VB2/AlGaAs2 (110) contact
functional: ML-r²SCAN with HSE06 band edges
remark: this method failed a lab check
electron barrier: 0.70 eV

monoclinic Rb2Li2P2S6 (space group C2/m), point defect Ba_Rb
functional: ML-r²SCAN with HSE06 band edges
remark: further charges may be stable
transition level above valence band (+1/0): 2.99 eV